Machine-learning estimates, not calculations

| Formula | System | Method | Association energy for Ba_Hf(-2) + v_Hf(0) → Ba_Hf–v_Hf(-2) [eV] |
|---|---|---|---|
| polar orthorhombic HfO2 | nearest-neighbor pair of a missing Hf atom and substitutional Ba on the Hf sublattice | ML-HSE06 | 1.96 |